Compound	Space group	Functional	Result
K<sub>2</sub>CaZnF<sub>6</sub>	P4/mmm, No. 123	ML-r2SCAN+rVV10, averaged at 300 K	avg. m<sub>h</sub>* 1.43 m₀
Cs<sub>3</sub>NpBr<sub>6</sub>F<sub>36</sub>	I4/mcm, No. 140	ML-r²SCAN	hole effective mass m<sub>p</sub>* 37 m₀
Sr<sub>2</sub>H<sub>2</sub>S	P-3m1, No. 164	ML-r²SCAN	hole effective mass m<sub>p</sub>* 0.66 m₀
Tl<sub>6</sub>SCl<sub>4</sub>	P4/mnc, No. 128	ML-r2SCAN+rVV10	hole effective mass m<sub>p</sub>* 0.45 m₀
Ca<sub>3</sub>Al<sub>2</sub>O<sub>6</sub>	R3, No. 146	ML-r²SCAN	hole effective mass m<sub>p</sub>* 4.7 m₀
Pb<sub>2</sub>(BF<sub>4</sub>)F<sub>3</sub>	P-1, No. 2	ML-r2SCAN+rVV10	hole effective mass m<sub>p</sub>* 4.0 m₀
Nd2MgNiO6	R-3	ML-r2SCAN+U	hole effective mass m<sub>p</sub>* 2.43 m₀
Nd<sub>2</sub>Ge<sub>2</sub>O<sub>7</sub>	Fd-3m, No. 227	ML-r2SCAN+rVV10	hole effective mass m<sub>p</sub>* 2.30 m₀
Mg5Ti2N6	P-1	ML-r²SCAN	hole effective mass m<sub>p</sub>* 1.85 m₀
Sc<sub>2</sub>Ni<sub>2</sub>PoTeO<sub>12</sub>	P-3, No. 147	ML-r2SCAN+U	hole effective mass m<sub>p</sub>* 6.0 m₀
RaGeTeO6	P312	ML-r²SCAN	hole effective mass m<sub>p</sub>* 4.8 m₀
CoPd2F6	C2/c	ML-r2SCAN+U	hole effective mass m<sub>p</sub>* 5.2 m₀
K<sub>3</sub>Rb<sub>2</sub>Ag<sub>4</sub>B<sub>3</sub>P<sub>6</sub>	P-3, No. 147	ML-r2SCAN+rVV10	hole effective mass m<sub>p</sub>* 0.63 m₀
MnAl<sub>3</sub>Ga<sub>2</sub>Ag<sub>3</sub>Se<sub>7</sub>S<sub>3</sub>	P1, No. 1	ML-r²SCAN	hole effective mass m<sub>p</sub>* 2.81 m₀
RbCoF<sub>4</sub>	P4/nmm, No. 129	ML-r2SCAN+U	hole effective mass m<sub>p</sub>* 9.1 m₀
SrMnRhO<sub>6</sub>	P312, No. 149	ML-r²SCAN	hole effective mass m<sub>p</sub>* 4.5 m₀
Sr<sub>3</sub>CaSe<sub>4</sub>	P4/mmm, No. 123	ML-r2SCAN+rVV10	hole effective mass m<sub>p</sub>* 0.79 m₀
C<sub>7</sub>H<sub>4</sub>AgIO<sub>3</sub>	P2<sub>1</sub>/c, No. 14	ML-r2SCAN+rVV10	hole effective mass m<sub>p</sub>* 4.4 m₀
RbCo(SeO4)2	P-1	ML-r2SCAN+U	hole effective mass m<sub>p</sub>* 6.4 m₀
Ca<sub>2</sub>Hf<sub>2</sub>ZrS<sub>8</sub>	Ama2, No. 40	ML-r²SCAN	hole effective mass m<sub>p</sub>* 0.97 m₀
C<sub>13</sub>H<sub>12</sub>F<sub>3</sub>IN<sub>2</sub>	P-1, No. 2	ML-r2SCAN+rVV10	hole effective mass m<sub>p</sub>* 8.8 m₀
LuAu<sub>2</sub>(SO<sub>4</sub>)<sub>4</sub>	C2/m, No. 12	ML-r²SCAN	hole effective mass m<sub>p</sub>* 7.5 m₀
TlNbV<sub>2</sub>O<sub>8</sub>	Pnma, No. 62	ML-r²SCAN	hole effective mass m<sub>p</sub>* 5.7 m₀
Na<sub>2</sub>ZrTe<sub>2</sub>Se	C2/m, No. 12	ML-r2SCAN+rVV10	hole effective mass m<sub>p</sub>* 0.52 m₀
CeNi(BO3)2	R-3	ML-r2SCAN+U	hole effective mass m<sub>p</sub>* 3.17 m₀
SrMg<sub>14</sub>VO<sub>16</sub>	Pmmm, No. 47	ML-r2SCAN+U	hole effective mass m<sub>p</sub>* 22.4 m₀
Y<sub>3</sub>Mn<sub>3</sub>PSe<sub>5</sub>S<sub>12</sub>	P-1, No. 2	ML-r2SCAN+rVV10	hole effective mass m<sub>p</sub>* 4.0 m₀
Tl<sub>2</sub>SnTe<sub>3</sub>	I-4, No. 82	ML-r2SCAN+rVV10	hole effective mass m<sub>p</sub>* 0.47 m₀
AgGaV<sub>2</sub>O<sub>7</sub>	P2<sub>1</sub>/c, No. 14	ML-r²SCAN	hole effective mass m<sub>p</sub>* 11.2 m₀
Rb<sub>3</sub>Ir<sub>2</sub>H<sub>9</sub>	P6<sub>3</sub>/mmc, No. 194	ML-HSE06 with spin-orbit coupling where it matters, averaged at 300 K, over all directions	HSE06 mean hole effective mass m<sub>h</sub>* 21.4 m₀
RbLiZrI<sub>3</sub>Cl<sub>3</sub>	P6<sub>3</sub>/mmc, No. 194	ML-r2SCAN+rVV10	hole effective mass m<sub>p</sub>* 1.33 m₀
Mg3Zn2O5	P21	ML-HSE06 with spin-orbit coupling where it matters, averaged at 300 K, over all directions	HSE06 mean hole effective mass m<sub>h</sub>* 2.88 m₀